Approximate values: calculated results with some random noise added.

According to approximate HSE06, the binding energy of the complex (E$_{F}$ at midgap, positive if bound) for a vacant Mo site neighboring a P-on-S substitution in molybdenite (MoS$_{2}$) (P6$_{3}$/mmc, hexagonal) (remark: P_S–v_Mo(-1) can rearrange into a lower defect; P_S–v_Mo can rearrange into a lower defect) equals 1.18 eV.
Within approximate HSE06, the dopant energy at the interface relative to that in bulk Si$_{0.5}$Ge$_{0.5}$ for substitutional Pb on Ge or Si sites at the Si$_{0.5}$Ge$_{0.5}$/Ge(001) interface (at a coverage of 1.55 × 10¹⁴ atoms cm⁻²) (remark: the alloy is an ordered stand-in) comes to 0.00 eV.
Within approximate HSE06, the binding energy of the complex (neutral defects, positive if bound) for Mg on Si's site next to Ti on Si's site in β-Si3N4 (P63/m) comes to about 0.8 eV.
Within approximate HSE06 with spin–orbit coupling, the segregation energy E$_{seg}$ from the bulk for B for Si in plane 3 (site 1, with 4 Si as neighbours) at a contact of amorphous Ti0.50Si0.50 on Si, wide sample 1 comes to -1.2 eV.
For reference, the approximate r2SCAN highest saddle-point energy for solute jumps for Va$_{\mathrm{Ta}}$-mediated Co$_{\mathrm{Ta}}$ diffusion in Ta (Im$\bar{3}$m, cubic, bcc) is about 1.51 eV.
For reference, the approximate r2SCAN+rVV10 with HSE06 band edges conduction band offset (HgI$_{2}$ relative to SnS) for 1L-HgI$_{2}$/1L-SnS is about -0.75 eV.
For the valence band offset (InSe relative to ZrS$_{3}$) for 1L-ZrS$_{3}$/1L-InSe (remark: this method failed a lab check: barrier for holes), the approximate r2SCAN+rVV10 with HSE06 band edges value is about 0.57 eV.
Using approximate HSE06, we find that the energy with respect to the main interfacial site when replacing Ge in the germanium interior for Sb substituting for Ge at the interface between GaAs and the Ge(110) substrate (at a coverage of 1.46 × 10¹⁴ atoms cm⁻²) is 0.04 eV.
